Estimated by a model fitted to DFT

Formula	Theory	Remark	Interface separation energy [J/m2]
film of hexagonal La (0001) on monoclinic In₂Si₂O₇ (110)	surrogate r2SCAN+rVV10	this method failed a lab check: work of separation	2.83
P63/mmc AlTi4N3(0001) on Pm-3m Sr3BiN(110)	surrogate r2SCAN+rVV10	this method failed a lab check: work of separation	1.29
P63mc Ru7B3(0001) on Fm-3m VH2(111)	surrogate r2SCAN+rVV10	-	3.72
film of cubic Ir (100) on rhombohedral AlF₃ (011̄2)	surrogate r2SCAN+rVV10	this method failed a lab check: work of separation	0.42
film of rhombohedral InSe (0001) on cubic CaSe (100)	surrogate r2SCAN+rVV10	-	0.25
film of cubic Co₂MnSi (110) on cubic FeS₂ (100)	surrogate r2SCAN+rVV10	this method failed a lab check: work of separation	2.05
film of orthorhombic BiInO₃ (100) on cubic CdS (110)	surrogate r2SCAN+rVV10	-	1.01
film of hexagonal ZrNi₃ (101̄0) on hexagonal TiB₂ (101̄1)	surrogate r2SCAN+rVV10	-	4.53
film of cubic Rb₂O (111) on tetragonal Pb₂ZrTiO₆ (110) [perovskite (100)]	surrogate r2SCAN+rVV10	-	1.27
film of orthorhombic RuB₂ (100) on hexagonal NbAu₂ (101̄1)	surrogate r2SCAN+rVV10	-	3.5
film of tetragonal Hf₅Te₄ (100) on hexagonal V₂GaC (0001)	surrogate r2SCAN+rVV10	-	2.1
P42/mnm MoO2(001) on P3121 GeO2(10-11)	surrogate r2SCAN+rVV10	this method failed a lab check: work of separation	2.29